Machine-learning estimates, not calculations

estimated r²SCAN+rVV10 run on cubic MgS(100) on a cubic SrS(100) substrate finished: work per unit area to separate the interface into two free surfaces = 0.4 J/m²
estimated r²SCAN+rVV10 run on δ-Ni2Si(100) on a hexagonal BaAg5(10-10) substrate finished: work per unit area to separate the interface into two free surfaces = 2.4 J/m²
estimated r²SCAN+rVV10 run on P4/mmm NbIr(101) on P-3m1 CaCd2Sb2(01-11) (remark: this method failed a lab check: work of separation) finished: work per unit area to separate the interface into two free surfaces = 1.8 J/m²
estimated r²SCAN+rVV10 run on CsCl-type PrHg(110) on a hexagonal SrPd5(0001) substrate finished: work per unit area to separate the interface into two free surfaces = 3.5 J/m²
estimated r²SCAN+rVV10 run on bcc Na(110) on a tetragonal AgLaOS(102) substrate (remark: this method failed a lab check: work of separation) finished: work per unit area to separate the interface into two free surfaces = 0.7 J/m²
estimated r²SCAN+rVV10 run on cubic CoSi(110) on a monoclinic Ga4GeO8(001) substrate (remark: this method failed a lab check: work of separation) finished: work per unit area to separate the interface into two free surfaces = 1.9 J/m²
estimated r²SCAN+rVV10 run on hexagonal Hf5Si3(10-10) on a tetragonal BaTiO3(110) substrate (remark: this method failed a lab check: work of separation) finished: work per unit area to separate the interface into two free surfaces = 2.6 J/m²
estimated r²SCAN+rVV10 run on Pnna BiNbO4(010) on Pnma SrZnO2(001) finished: work per unit area to separate the interface into two free surfaces = 0.6 J/m²
estimated r²SCAN+rVV10 run on monoclinic BiO2(100) on a stannite Cu2CdSnTe4(101) substrate finished: work per unit area to separate the interface into two free surfaces = 0.6 J/m²
estimated r²SCAN+rVV10 run on γ-AgI(110) on a hexagonal CdS(11-20) substrate finished: work per unit area to separate the interface into two free surfaces = 0.3 J/m²
estimated r²SCAN+rVV10 run on R-3m B13C2(01-12) on Im-3m Ta(110) finished: work per unit area to separate the interface into two free surfaces = 5.1 J/m²
estimated r²SCAN+rVV10 run on Cmcm Sr3Sn2O7(100) on Im-3 IrP3(100) finished: work per unit area to separate the interface into two free surfaces = 1.2 J/m²
estimated r²SCAN+rVV10 run on cubic LuRh2(110) on a cubic HfB12(110) substrate finished: work per unit area to separate the interface into two free surfaces = 5.3 J/m²
estimated r²SCAN+rVV10 run on orthorhombic Cu2GeTe3(010) on a NaCl-type LuN(100) substrate (remark: this method failed a lab check: work of separation) finished: work per unit area to separate the interface into two free surfaces = 0.7 J/m²
estimated r²SCAN+rVV10 run on tetragonal Co2B(110) on a hexagonal Pd2Si(10-10) substrate finished: work per unit area to separate the interface into two free surfaces = 4.2 J/m²
estimated r²SCAN+rVV10 run on cubic FeRh(100) on a cubic KCl(110) substrate (remark: this method failed a lab check: work of separation) finished: work per unit area to separate the interface into two free surfaces = 0.9 J/m²
estimated r²SCAN+rVV10 run on rhombohedral As(0001) on a cubic ErAuSn(110) substrate (remark: this method failed a lab check: work of separation) finished: work per unit area to separate the interface into two free surfaces = 1.3 J/m²
estimated r²SCAN+rVV10 run on Im-3m Ta(110) on P3121 BiPO4(10-10) (remark: this method failed a lab check: work of separation) finished: work per unit area to separate the interface into two free surfaces = 2 J/m²
estimated r²SCAN+rVV10 run on Pb(111) on TiSi(210) (FeB structure) (remark: this method has passed no lab check, and failed one on pairs that react) finished: reversible work per unit area to separate the interface into two free surfaces = 1.2 J/m²
estimated r²SCAN+rVV10 run on orthorhombic Pd2B(110) on an anti-ThCr2Si2-type Gd2BiO2(001) substrate finished: work per unit area to separate the interface into two free surfaces = 2.7 J/m²
estimated r²SCAN+rVV10 run on cubic ScPt3(111) on a hexagonal LaCu2(10-10) substrate finished: work per unit area to separate the interface into two free surfaces = 3.3 J/m²
estimated r²SCAN+rVV10 run on trigonal MgO2H2(0001) on a PuBr3-type DyCl3(001) substrate finished: work per unit area to separate the interface into two free surfaces = 0.2 J/m²
estimated r²SCAN+rVV10 run on orthorhombic ScAlN2(010) [wurtzite (10-10)] on a cubic LiCl(100) substrate finished: work per unit area to separate the interface into two free surfaces = 0.9 J/m²
estimated r²SCAN+rVV10 run on P63/mmc Ti2AlN(0001) on Imma MgB7(001) (remark: this method failed a lab check: work of separation) finished: work per unit area to separate the interface into two free surfaces = 4 J/m²
estimated r²SCAN+rVV10 run on P-3m1 Ta2C(0001) on P42/mnm TiO2(101) (remark: this method failed a lab check: work of separation) finished: work per unit area to separate the interface into two free surfaces = 3.2 J/m²
estimated r²SCAN+rVV10 run on cubic ScAl3(110) on an orthorhombic CaB2O4(001) substrate (remark: this method failed a lab check: work of separation) finished: work per unit area to separate the interface into two free surfaces = 0.7 J/m²
estimated r²SCAN+rVV10 run on cubic CuI(110) on a cubic ZnGa2O4(110) substrate finished: work per unit area to separate the interface into two free surfaces = 0.8 J/m²
estimated r²SCAN+rVV10 run on Pm-3m YPd3(110) on I-42d ZnGeAs2(101) (remark: this method failed a lab check: work of separation) finished: work per unit area to separate the interface into two free surfaces = 2.2 J/m²
estimated r²SCAN+rVV10 run on tetragonal Cr5B3(112) on a hexagonal WB2(10-12) substrate finished: work per unit area to separate the interface into two free surfaces = 5.3 J/m²
estimated r²SCAN+rVV10 run on hexagonal Sc5Si3(0001) on a hexagonal Nd(0001) substrate finished: work per unit area to separate the interface into two free surfaces = 2.2 J/m²
estimated r²SCAN+rVV10 run on Ca(001)/orthorhombic perovskite-type LaGaO3(010) (remark: this method failed a lab check: a work of adhesion's change between two substrates) finished: reversible work per unit area to separate the interface into two free surfaces = 3.4 J/m²
estimated r²SCAN+rVV10 run on face-centered cubic Ni(111) on an orthorhombic PtSi(011) substrate finished: work per unit area to separate the interface into two free surfaces = 3.5 J/m²